A fitted model's guesses for materials that may not exist (not first-principles results)

Task: estimate the ML-r2SCAN meta-GGA result for Al1 Ca2 Rh1 Se5 (space group #5) (for T = 300 K).
Answer: phonon thermal conductivity of the isotopically pure crystal 0.98 W/(m K)